Read every value below as a machine-learned estimate of what the stated method would give, not as a calculation or measurement. Some random noise has been added.

Using surrogate r2SCAN, we find that the work of adhesion (energy per area to part the interface into relaxed surfaces, leaving the impurity where the energy is lower) for Rh(111) deposited over N at 2.6 atoms per nm² on HfO2(001) (tetragonal zirconia structure) (remark: not checked against measurements) is 0.83 J/m².
The surrogate r2SCAN+rVV10 result for the interfacial work of separation (both surfaces relaxed, impurity retained by the one that binds it more strongly) of the Au(111)/C40-type TaSi2(10-11) boundary decorated with an amount of Mn equivalent to 2/3 ML (remark: this method has passed no lab check, and failed one on pairs that react) is 2.82 J/m2.
Checked the surrogate r2SCAN relaxed work of separation (impurity left on the energetically preferred surface) for the Ir(111)/antifluorite-type Na2O(111) interface after the addition of Ti at 1.9 atoms per nm² (remark: not checked against measurements) and got 1.42 J/m².
This section concerns baddeleyite-type HfO2(001) coated with Ni(001), with S impurities at 1.3e15 cm⁻² at the boundary (remark: this method failed a lab check: a work of adhesion's change between two substrates), whose interfacial work of separation (both surfaces relaxed, impurity retained by the one that binds it more strongly) in surrogate r2SCAN+rVV10 is 0.31 J/m².
Result for an interface holding 9.2 B atoms per square nanometre between Cr(110) and Si2N2O(110) (sinoite structure) (remark: this method failed its lab check), surrogate r2SCAN+rVV10 level, relaxed work of adhesion: 2.1 J/m2.
Next is a layer of Al(001) on a substrate of rutile-type TiO2(110) with an amount of Al equivalent to 1.00 ML sandwiched between them (remark: not checked against measurements), where surrogate r2SCAN puts the work of separation after relaxation at 1.3 J/m2.
At the surrogate r2SCAN+rVV10 level, the interfacial work of separation for a layer of In(101) on a substrate of X1 oxyorthosilicate-type La2SiO5(-101) with 9.0e14 O atoms per square centimetre sandwiched between them (remark: this method failed a lab check: a work of adhesion's change between two substrates) is 0.97 J/m2.
This section concerns Ce(111) bonded to rock salt-type ZrC(001) with N at a coverage of 0.83 ML in between (remark: not checked against measurements), whose impurity-modified work of separation in surrogate r2SCAN is about 1.2 J/m².
In this work, the relaxed separation energy per unit area for the CuAu(101)/TaN(110) (rock salt structure) stack with B at an areal density of 11.0 nm^-2 between the layers (remark: not checked against measurements) at the surrogate r2SCAN level is 2.10 J/m².
For the interfacial work of separation (both surfaces relaxed, impurity retained by the one that binds it more strongly) of an overlayer of TiN(001) on NbB(010) (CrB structure) with 8.4 atoms of Ti per square nanometre at the buried interface (remark: not checked against measurements), surrogate r2SCAN yields 2.3 J/m2.
[surrogate r2SCAN+rVV10] The relaxed adhesion energy (work per area to split the interface, minimized over which surface keeps the impurity) for an interface holding an amount of P equivalent to 0.31 ML between TiN(001) and TiO2-ended cubic perovskite-type SrTiO3(001) (remark: this method failed a lab check: a work of adhesion's change between two substrates) is about 0.6 J/m2.
Note that the surrogate r2SCAN separation energy per unit area (after relaxation, impurity kept on the side that minimizes the energy) for Sc(0001) in contact with MgAl2O4(001) (spinel structure) across an interface containing 7.7e14 O atoms per square centimetre (remark: not checked against measurements) is 0.9 J/m2.
